Predictions of a model fitted to DFT for known or invented materials:

Calculations on a (110)-oriented surface of tetragonal Pd6AuSb (space group P4/mmm, #123) with ML-PBEsol yield a work function of 4.91 eV. Calculations on Ba2SrMnTe2O12 (space group P312) with ML-r²SCAN+U yield a predicted band gap of 2.99 eV. With ML-HSE06+SOC, we obtain for the interface of Cd0.625Mg0.375Se0.875Te0.125 with In0.3125Al0.375Ga0.3125As0.6875Sb0.3125 on GaSb(001) (remark: this method failed a lab check) a hole barrier from the first layer into the second of -1.15 eV. Calculations on trigonal Cs2SeO3 (space group P-3m1, #164) with ML-HSE06 yield a predicted band gap of 5.60 eV. Calculations on melt-quenched amorphous Hf0.91Si0.09O1.45N0.36 with ML-r²SCAN+rVV10 (remark: a learned potential made the glass) yield a Young's modulus of 153 GPa. With ML-r2SCAN, we obtain for monoclinic Bi2SiO5 (space group C2/c, #15) a bulk modulus of 59 GPa. Calculations on β-Al0.75In0.5Ga0.75O3/β-Al1.5Ga0.5O3 on β-Al0.75Ga1.25O3(010) with an ML model of a dielectric-dependent hybrid+SOC (remark: this method failed a lab check) yield an electron barrier from the first layer into the second of 1.68 eV. With ML-r²SCAN with HSE06 band edges, we obtain for the Al_Si defect in wurtzite-stannite Cu2ZnSiSe4 (remark: further charges may be stable) a transition level above valence band (0/-1) of 0.05 eV. Calculations on the neutral V_Cu defect in cubic Nb3Cu3O (space group Fd-3m, #227) (under copper-rich conditions) with ML-r2SCAN yield a formation energy of 1.58 eV. With ML-r2SCAN, we obtain for SrY2Se4 (space group Pnma) a shear modulus of 29.0 GPa. Calculations on rhombohedral ZnF3 (space group R-3c, #167) with ML-r2SCAN yield a bulk modulus of 44.8 GPa. With ML-r2SCAN, we obtain for the (10-14) surface of TlAuO2 (space group R-3m) a work function of 5.72 eV.